crystal, space group, method, electron effective mass m* [m0]
C15H11ClO4, "P2_1, monoclinic", ML-r2SCAN+rVV10, 9.0
KCdVO4, "Cmcm, orthorhombic", ML-r2SCAN, 3.6
RbZnICl2, "Pmmm, orthorhombic", ML-r2SCAN+rVV10, 0.40
Cs2LiBAs2, Ibam, ML-r2SCAN+rVV10, 0.68
TiBe4Ga2SiGe2N10, "R3m, rhombohedral", ML-r2SCAN, 0.61
La4Cr3InS12, P6322, "ML-r2SCAN, over all directions", 4.1
Si12H9InO6, "Pmc2_1, orthorhombic", ML-r2SCAN+rVV10, 1.09
(NH3)2·H2O, P21/c, ML-r2SCAN+rVV10, 0.57
C18H24N2O4Pd, P-1, ML-r2SCAN+rVV10, 9.9
Ba9H8Pt3C13N17, "Cc, monoclinic", ML-r2SCAN, 3.3
C13H17IN4O, "P-1, triclinic", ML-r2SCAN+rVV10, 7.1
MgCd3Br8, P-1, ML-r2SCAN+U+rVV10, 0.31